Surrogate-model predictions

compound & space group & system & method & remark & result \\
\hline
zinc-blende GaP & F-43m & Mo substituting for Ga and W at a site normally held by Ga on neighbouring sites & estimated HSE06 & shallow levels aren't counted & +3/+2 ionization level above the VBM 0.15 eV \\
wurtzite ZnO & P63mc & 1NN complex of one Br atom in place of a host O atom with one La atom in place of a host Zn atom & estimated HSE06 & - & binding energy (Fermi level at the conduction band's bottom) -0.55 eV \\
wurtzite BeO & - & interstitial Cu next to interstitial Fe & ML-HSE06 & - & binding energy (attraction positive) for Cu_i(+1) + Fe_i(+2) → Cu_i–Fe_i(+3) -0.93 eV \\
silicon & - & nearest-neighbor pair of a Si interstitial and P on the Si site & ML-HSE06 & - & charge-conserving binding energy for P_Si(+1) + Si_i(-1) → P_Si–Si_i(0) 1.2 eV \\
4H-SiC & P63mc & Bi_Si-Cl_C pair & ML-predicted HSE06 & shallow levels aren't counted & position of the +2/+1 level above the VBM 2.17 eV \\
monoclinic ZrO2 & - & As at a Zr site paired with Ge on the Zr site & ML-predicted HSE06 & shallow levels aren't counted & thermodynamic -3/-5 level above the valence band 4.88 eV \\
bixbyite In2O3 & - & Ge_In-Cu_i complex & ML-HSE06 & - & binding energy (positive if they attract) (Ge_In(+1) + Cu_i(+1) → Ge_In–Cu_i(+2)) -0.02 eV \\
monoclinic HfO2 & P21/c & Nb_Hf-Te_O pair & ML-predicted HSE06 & - & pair binding energy (Nb_Hf(+1) + Te_O(+2) → Nb_Hf–Te_O(+3)) 0.01 eV \\